Machine-learning estimates, not calculations

surrogate r2SCAN+rVV10 gives cubic SrHg(111) covered by tetragonal CuAl2(211) a work of separation of 1.7 J/m².
surrogate r2SCAN+rVV10 gives fcc Al(110) covered by fcc Ni(100) a work of separation of 4.1 J/m².
surrogate r2SCAN+rVV10 gives Fm-3m Au(100) on Fm-3m Co(100) a work of separation of 3.3 J/m².
surrogate r2SCAN+rVV10 gives rhombohedral AgInO2(01-12) covered by rhombohedral As(0001) (remark: this method failed a lab check: work of separation) a work of separation of 0.7 J/m².
surrogate r2SCAN+rVV10 gives tetragonal AcOCl(001) covered by cubic PbS(110) a work of separation of 0.3 J/m².
surrogate r2SCAN+rVV10 gives cubic Ge(111) covered by cubic V3Sb(111) (remark: this method failed a lab check: work of separation) a work of separation of 3.4 J/m².
surrogate r2SCAN+rVV10 gives trigonal Ag2F(01-11) covered by tetragonal NbAs(101) a work of separation of 2.2 J/m².
surrogate r2SCAN+rVV10 gives Sb(0001) on Ti-ended Ti2GaC(0001) (211 MAX structure) (remark: this method has passed no lab check, and failed one on pairs that react) a work of separation of 2.2 J/m².
surrogate r2SCAN+rVV10 gives tetragonal TaO2(100) covered by cubic PrB6(111) a work of separation of 1.6 J/m².
surrogate r2SCAN+rVV10 gives orthorhombic Pb2OClF(010) covered by cubic Ba2MgWO6(100) a work of separation of 0.5 J/m².
surrogate r2SCAN+rVV10 gives Pnma Ni2Ge(100) on Fm-3m MgO(100) (remark: this method failed a lab check: work of separation) a work of separation of 0.9 J/m².
surrogate r2SCAN+rVV10 predicts that I4/mmm Ca4Bi2O(001) on P42/mnm SnO2(110) has a work of separation of 1.2 J/m².
surrogate r2SCAN+rVV10 predicts that rocksaline MgMoN2(0001) covered by tetragonal TiAl(101) (remark: this method failed a lab check: work of separation) has a work of separation of 2.2 J/m².
surrogate r2SCAN+rVV10 gives Fm-3m K2S(110) on P4/nmm BiOF(001) a work of separation of 0.4 J/m².
surrogate r2SCAN+rVV10 gives a Ni(111) coating on SrMoO3(110) (cubic perovskite type) (remark: this method has passed no lab check, and failed one on pairs that react) a work of separation of 2.1 J/m².
surrogate r2SCAN+rVV10 gives tetragonal CdGeAs2(101) covered by cubic GaSb(110) a work of separation of 0.7 J/m².
surrogate r2SCAN+rVV10 predicts that Pm-3m LaSn3(111) on P-3m1 HfSe2(0001) (remark: this method failed a lab check: work of separation) has a work of separation of 0.6 J/m².
surrogate r2SCAN+rVV10 gives P6422 TaSi2(10-10) on Pm-3m Sc3InN(100) a work of separation of 2.9 J/m².
surrogate r2SCAN+rVV10 predicts that orthorhombic Sc2S3(001) covered by L12 VIr3(100) (remark: this method failed a lab check: work of separation) has a work of separation of 2 J/m².
surrogate r2SCAN+rVV10 predicts that Pbam PbZrO3(001) on Pm-3m TlBr(110) has a work of separation of 0.6 J/m².
surrogate r2SCAN+rVV10 gives Pm-3m SrHg(110) on Pm-3m TiRe(110) a work of separation of 2.4 J/m².
surrogate r2SCAN+rVV10 gives Fm-3m Au(111) on Pnma Cd2GeAs4(001) (remark: this method failed a lab check: work of separation) a work of separation of 1.2 J/m².
surrogate r2SCAN+rVV10 gives R-3m Bi4Se3(0001) on R-3m Sr2NBr(10-11) (remark: this method failed a lab check: work of separation) a work of separation of 0.5 J/m².
surrogate r2SCAN+rVV10 predicts that a Rh(001) coating on TiAl-terminated Ti3AlN(001) (antiperovskite type) (remark: this method has passed no lab check, and failed one on pairs that react) has a work of separation of 5.1 J/m².